Within ML-r2SCAN, amorphous Sb92Ti4Sc4 oxynitride with 35% N (remark: a learned potential made the glass) is found to have an energy of formation of -1.22 eV atom⁻¹.